Surrogate-model predictions

magnesium fluoride (100)/tetragonal zirconia (101) interface
functional: ML-predicted r2SCAN+rVV10
work of separation (WoS): 1.14 J m⁻²

Fm-3m Au(111) on P63/m Nb3Se4(10-10)
functional: ML-predicted r2SCAN+rVV10
work of separation (WoS): 1.46 J m⁻²

bismuth (01-15)/TiTc (100) interface
functional: ML-predicted r2SCAN+rVV10
work of separation (WoS): 2.48 J m⁻²

BaAg5 (10-10)/CoPt (001) interface
functional: ML-predicted r2SCAN+rVV10
work of separation (WoS): 2.68 J m⁻²

MnPd (110)/strontium sulfide (100) interface
functional: ML-predicted r2SCAN+rVV10
remark: this method failed a lab check: work of separation
work of separation (WoS): 0.86 J m⁻²

barium trisulfide (100)/strontium fluoride (111) interface
functional: ML-predicted r2SCAN+rVV10
work of separation (WoS): 0.48 J m⁻²

tantalum hemicarbide (0001)/NdPt2 (110) interface
functional: ML-predicted r2SCAN+rVV10
work of separation (WoS): 4.29 J m⁻²

sodium azide (01-12)/potassium sulfate (001) interface
functional: ML-predicted r2SCAN+rVV10
work of separation (WoS): 0.3 J m⁻²

MgCu2 (100)/zinc aluminum selenide (001) interface
functional: ML-predicted r2SCAN+rVV10
remark: this method failed a lab check: work of separation
work of separation (WoS): 1.35 J m⁻²

titanium disilicide (010) [Fddd]/tantalum arsenide (001) interface
functional: ML-predicted r2SCAN+rVV10
work of separation (WoS): 4.06 J m⁻²

Ag3Sn (001)/As2SO6 (001) interface
functional: ML-predicted r2SCAN+rVV10
remark: this method failed a lab check: work of separation
work of separation (WoS): 0.33 J m⁻²

BaMoO3 (100)/SrCaSi (001) interface
functional: ML-predicted r2SCAN+rVV10
remark: this method failed a lab check: work of separation
work of separation (WoS): 2.32 J m⁻²